A fitted model's guesses (not simulated directly):

* hexagonal Hf (0001)/4H SiC (0001)A contact: ML-r2SCAN+rVV10 with HSE06 band edges (remark: this method failed a lab check) hole barrier 1.77 eV
* orthorhombic Zr6Nb6GaGe3 (No. 47): ML-DFT-r2SCAN elastic constant (C12) 107 GPa
* monoclinic Y8Fe3MoPd8 (No. 6): ML-DFT-r2SCAN interband ε2 (1.25 eV) 29.8
* trigonal OsSeO (No. 156): ML-r2SCAN+rVV10 volume 14.5 Å³/atom